Surrogate-model predictions

Pm-3m BaNbO3 (111) grown on Pm-3m LuPd (111) by ML-estimated r2SCAN+rVV10 -> interfacial work of separation 2.91 J/m2
Pmmn RuB2(001) on Pbca ZnAs(100) by ML-estimated r2SCAN+rVV10 (remark: this method failed a lab check: work of separation) -> interfacial work of separation 2.39 J/m2
Pm-3m YZn(100) on I-42d CuInTe2(110) by ML-estimated r2SCAN+rVV10 (remark: this method failed a lab check: work of separation) -> interfacial work of separation 2.07 J/m2
P-31m Ta2N (10-10) grown on Pnma Pd3B (010) by ML-estimated r2SCAN+rVV10 -> interfacial work of separation 4.05 J/m2
Fm-3m Fe3Al(110) on Cmcm ZrSi2(021) by ML-estimated r2SCAN+rVV10 -> interfacial work of separation 3.18 J/m2
Pm-3n V3Sn(100) on C2/c Cu6Sn5(100) by ML-estimated r2SCAN+rVV10 -> interfacial work of separation 2.93 J/m2
R-3m KTbS2 (0001) grown on Pnma La2TiO5 (001) by ML-estimated r2SCAN+rVV10 -> interfacial work of separation 0.83 J/m2
P42/m PdS (001) grown on F-43m AgI (100) by ML-estimated r2SCAN+rVV10 -> interfacial work of separation 0.6 J/m2
P-1 HfZrO4 (001) [baddeleyite (001)] grown on P63/mmc LaSeF (0001) by ML-estimated r2SCAN+rVV10 -> interfacial work of separation 1.41 J/m2
Fm-3m YSe (100) grown on P6/mmm NbAu2 (10-11) by ML-estimated r2SCAN+rVV10 -> interfacial work of separation 2 J/m2
P4/mmm PdHg (111) grown on I-42d AgInSe2 (110) by ML-estimated r2SCAN+rVV10 (remark: this method failed a lab check: work of separation) -> interfacial work of separation 1.13 J/m2
F-43m NiMnSb (100) grown on P6422 TaSi2 (0001) by ML-estimated r2SCAN+rVV10 -> interfacial work of separation 3.75 J/m2
Ce(111) on SrO(110) (rock salt structure) by ML-estimated r2SCAN+rVV10 (remark: this method failed a lab check: a work of adhesion's change between two substrates) -> interfacial work of separation 1.83 J/m2
F-43m SiGe(110) on P63/mmc K3P(0001) by ML-estimated r2SCAN+rVV10 -> interfacial work of separation 0.67 J/m2
P63/mmc Hf(10-11) on P63/mmc Tm(0001) by ML-estimated r2SCAN+rVV10 -> interfacial work of separation 2.98 J/m2
Pm-3m TiRe (100) grown on P63/mmc Ti (10-11) by ML-estimated r2SCAN+rVV10 -> interfacial work of separation 6.37 J/m2
Pna21 ZnGeN2 (010) grown on Pnma NdBO3 (100) by ML-estimated r2SCAN+rVV10 -> interfacial work of separation 1.39 J/m2
P63/mcm Hf5Si3 (10-10) grown on I4/mmm Y2BiO2 (001) by ML-estimated r2SCAN+rVV10 -> interfacial work of separation 2.66 J/m2
LaInO3 (010) covered by Pd (111) by ML-estimated r2SCAN+rVV10 (remark: this method failed a lab check: a work of adhesion's change between two substrates) -> interfacial work of separation 1.96 J/m2
Cmcm Hf3AlN(010) on Pm-3m LaZn(110) by ML-estimated r2SCAN+rVV10 -> interfacial work of separation 2.82 J/m2
P4/mmm PdHg(110) on Pnma BiCuS2(001) by ML-estimated r2SCAN+rVV10 (remark: this method failed a lab check: work of separation) -> interfacial work of separation 0.93 J/m2
R-3m Ba3V2O8 (0001) grown on P-3m1 MgBr2 (0001) by ML-estimated r2SCAN+rVV10 -> interfacial work of separation 0.22 J/m2
P4/mbm YB4 (001) grown on Pm-3n Nb3Ge (100) by ML-estimated r2SCAN+rVV10 -> interfacial work of separation 4.53 J/m2
Cmcm ScGe2 (021) grown on Fm-3m Co2FeAl (100) by ML-estimated r2SCAN+rVV10 -> interfacial work of separation 4.26 J/m2